Surrogate-model predictions

polar orthorhombic hafnia [Pca2_1], Ag on the Hf site complexed with vanadium at an interstitial site by ML-estimated HSE06 -> binding energy (positive if they attract) (Ag_Hf(-3) + vanadium_i(+3) → Ag_Hf–vanadium_i(0)) 2.86 eV